{"formula": "Te in the Cu matrix (T = 800 K)", "xc": "ML-r²SCAN", "free energy of grain boundary segregation [eV]": -0.92}
{"formula": "YV3", "sg": "I4/mmm", "case": "Va_V (q = 0) defect, V-rich", "xc": "ML-r²SCAN", "ΔE_f [eV]": 1.42}
{"formula": "Ti2VCoIr2Ga2", "sg": "P-4m2", "xc": "ML-r²SCAN", "shear modulus G [GPa]": 95}
{"formula": "AgFeCr4Se8 (110)", "sg": "F-43m", "xc": "ML-r²SCAN", "r²SCAN adsorption energy of NH3 [eV]": -1.22}